Output of a DFT surrogate for real and hypothetical materials (not first-principles results).

With ML-r²SCAN with HSE06 band edges, we obtain for a Ca_Na center in antifluorite Na2O (in the growth that favours it most) (remark: further charges may be stable) a formation energy with Fermi level in mid gap of -0.39 eV.

Calculations on a N_O center in monoclinic yttrium tantalum oxide YTaO4 (P2/c) (in the growth that favours it most) with ML-r²SCAN with HSE06 band edges (remark: further charges may be stable) yield a formation energy with Fermi level in mid gap of 1.37 eV.

With ML-r²SCAN+rVV10 with HSE06 band edges, we obtain for a Cl_Se center in rhombohedral CdAlAsSe (R3m) (in the growth that favours it most) (remark: further charges may be stable) a formation energy with Fermi level in mid gap of 0.40 eV.

Calculations on a B_i center in rhombohedral Ca2Cd2As2Te (R-3m) with an ML model of the study of a defect (r²SCAN, against HSE06's band edges) (remark: further charges may be stable) yield a defect's formation energy in mid-gap, under the growth that favours it of 3.95 eV.

With ML-r²SCAN with HSE06 band edges, we obtain for Er on the Ag site in silver indium sulfide (AgInS₂) (R3̄m, #166) (in the growth that favours it most) (remark: further charges may be stable) a formation energy with Fermi level in mid gap of -0.17 eV.

With ML-r²SCAN+rVV10 with HSE06 band edges, we obtain for interstitial Se in Ge2TeSe (R3m) (in the growth that favours it most) (remark: further charges may be stable) a formation energy with Fermi level in mid gap of 0.69 eV.

With an ML model of the study of a defect (r²SCAN, against HSE06's band edges), we obtain for a N_i center in orthorhombic Cd4Se3S (Pmn21) (remark: further charges may be stable) a defect's formation energy in mid-gap, under the growth that favours it of 4.19 eV.

With an ML model of the study of a defect (r²SCAN+rVV10, against HSE06's band edges, with one trapped carrier's self-interaction removed), we obtain for a N_Te center in tetragonal mercury cadmium telluride HgCdTe2 (P42/m) (remark: further charges may be stable) a defect's formation energy in mid-gap, under the growth that favours it of 3.73 eV.

With ML-r²SCAN+rVV10 with HSE06 band edges, we obtain for a Sb_Te center in orthorhombic ZrGeTe4 (Cmc21) (in the growth that favours it most) (remark: further charges may be stable) a formation energy with Fermi level in mid gap of 0.61 eV.

With ML-r²SCAN with HSE06 band edges, we obtain for a F_Se center in monoclinic thallium tin selenide Tl4SnSe4 (P21/c) (in the growth that favours it most) (remark: further charges may be stable) a formation energy with Fermi level in mid gap of 0.67 eV.

With an ML model of the study of a defect (r²SCAN, against HSE06's band edges), we obtain for a H_i center in cubic Ga8SbAs7 (F-43m) (remark: further charges may be stable) a defect's formation energy in mid-gap, under the growth that favours it of 2.04 eV.

Calculations on a v_Ge center in triclinic NaMg2Ge3O8(OH) (P-1) (in the growth that favours it most) with ML-r²SCAN with HSE06 band edges (remark: further charges may be stable) yield a formation energy with Fermi level in mid gap of 5.82 eV.

Calculations on a Se_i center in monoclinic potassium antimonide KSb (P21/c) (in the growth that favours it most) with ML-r²SCAN+rVV10 with HSE06 band edges (remark: further charges may be stable) yield a formation energy with Fermi level in mid gap of 1.19 eV.

Calculations on a Ni_Al center in tetragonal AgAl3As2Te2 (P-4m2) (in the growth that favours it most) with ML-r²SCAN+rVV10 with HSE06 band edges (remark: further charges may be stable) yield a formation energy with Fermi level in mid gap of 1.02 eV.

Calculations on a F_O center in monoclinic barium strontium hafnium oxide Ba2SrHf2O7 (P21) (in the growth that favours it most) with ML-r²SCAN with HSE06 band edges (remark: further charges may be stable) yield a formation energy with Fermi level in mid gap of -1.10 eV.

With ML-r²SCAN with HSE06 band edges, we obtain for Nb on Ta's site in Ba2InTaO6 (Fm-3m) (in the growth that favours it most) (remark: further charges may be stable) a formation energy with Fermi level in mid gap of 0.21 eV.

Calculations on a Ti_Ga center in tetragonal silver cadmium gallium sulfide AgCd2GaS4 (I-42m) (in the growth that favours it most) with ML-r²SCAN with HSE06 band edges (remark: further charges may be stable) yield a formation energy with Fermi level in mid gap of 0.50 eV.

Calculations on interstitial Ga in ZnTe (P6422) with an ML model of the study of a defect (r²SCAN+rVV10, against HSE06's band edges) (remark: further charges may be stable) yield a defect's formation energy in mid-gap, under the growth that favours it of 1.61 eV.

Calculations on a Ni_i center in orthorhombic calcium magnesium palladium fluoride CaMg2PdF10 (Pccn) (in the growth that favours it most) with ML-r²SCAN with HSE06 band edges (remark: further charges may be stable) yield a formation energy with Fermi level in mid gap of 1.20 eV.

With an ML model of the study of a defect (r²SCAN+rVV10, against HSE06's band edges), we obtain for a N_C center in trigonal Al2CS (P-3m1) (remark: further charges may be stable) a defect's formation energy in mid-gap, under the growth that favours it of -0.02 eV.

With an ML model of the study of a defect (r²SCAN+rVV10, against HSE06's band edges), we obtain for a Mg_i center in hexagonal indium selenide InSe (P63/mmc) (remark: further charges may be stable) a defect's formation energy in mid-gap, under the growth that favours it of 0.88 eV.

With ML-r²SCAN with HSE06 band edges, we obtain for a N_O center in tetragonal barium hafnium oxide Ba2HfO4 (I4/mmm) (in the growth that favours it most) (remark: further charges may be stable) a formation energy with Fermi level in mid gap of 1.21 eV.

Calculations on C on As's site in ZnAlAsSe (R3m) with an ML model of the study of a defect (r²SCAN, against HSE06's band edges, with one trapped carrier's self-interaction removed) (remark: further charges may be stable) yield a defect's formation energy in mid-gap, under the growth that favours it of 1.25 eV.

Calculations on a Te_Se center in triclinic Y2Te2Se (P1) (in the growth that favours it most) with ML-r²SCAN+rVV10 with HSE06 band edges (remark: further charges may be stable) yield a formation energy with Fermi level in mid gap of 0.00 eV.